Machine-learning estimates, not calculations

Formula & Method & Remark & Work of separation [J/m²] \\
\hline
orthorhombic Cr$_3$C$_2$ (001) on a cubic ZnAl$_2$O$_4$ (100) substrate & ML-predicted r2SCAN+rVV10 & this method failed a lab check: work of separation & 2.95 \\
I41/amd Mo2N(001) on Pnma Sr2Ge(001) & ML-predicted r2SCAN+rVV10 & this method failed a lab check: work of separation & 1.57 \\